Estimates, from a fitted model

For each compound: ML-estimated polycrystalline bulk modulus [gigapascals]; ML-estimated Debye temperature [K]; ML-estimated thermal conductivity k [W/(m K)]; ML-estimated melting point [kelvin]
tin hafnium oxide (Sn0.97Hf0.03O2): 212, 549, 61, 2163
iron rhodium iridium selenide (FeRh0.85Ir0.15Se): 129, 263, 2.14, 1283
intermetallic NdSn2Au2: 85, 180, 22.1, 1293
strontium bromate (Sr(BrO3)2): 31.9, 257, 1.63, 776
Al2.01SiH0.39O4.43F1.61: 155, 816, 7.2, 1553
Ni2Y3N: 103, 316, 11.2, 1555
thulium lanthanum oxide (Tm3La13O24): 126, 364, 3.01, 2471
Os2Pd: 316, 412, 73, 2377
La3.98Pr0.02Se7S: 69, 257, 0.97, 1718
Na0.3Li0.7NO2 (Imm2): 26.2, 347, 1.85, 541
intermetallic BaPd: 36.1, 159, 1.37, 1215
cesium tin fluoride (Cs3SnF7): 23.4, 186, 0.80, 1009
tantalum manganese sulfide (Ta2Mn4S9): 55, 279, 2.04, 1519
KScTe2O6: 37.0, 281, 1.57, 1226
silver tin phosphide (AgSn2P3): 64, 271, 2.23, 887
nickel osmium oxide (NiOs2O4): 215, 347, 6.8, 1600
HgSe0.39S0.61: 56, 152, 0.81, 1028
chromium indium telluride (Cr0.484In0.726Te2): 27.9, 156, 0.92, 964
FeTi6SiC4: 188, 704, 9.0, 2381
calcium gold boride (Ca2AuB3): 98, 426, 19.1, 1794
intermetallic Al2Rh: 149, 467, 43.8, 1669
cesium ytterbium fluoride (Cs3YbF6): 30.0, 200, 1.21, 1198
intermetallic Ta0.8Zr0.2Cu2: 171, 315, 26.7, 1503
CrGe2O5: 126, 536, 5.4, 1597